# Learned estimates of DFT results for real and hypothetical materials

ML-r2SCAN run on CsRbPbS₃ [P-1, #2] finished: shear modulus of elasticity = 6 GPa
ML-r2SCAN+rVV10 run on CsMoTcO7 [Pmn21], (100) surface finished: surface formation energy = 0.3 J/m^2
ML-HSE06 run on tungsten(IV) sulfide [P6₃/mmc, #194], Hᵢ (remark: further charges may be stable) finished: transition level ε(-/0) measured from the VBM = 1.4 eV
ML-r2SCAN run on Pt₂MgIn [P4/mmm, #123] finished: shear modulus of elasticity = 56 GPa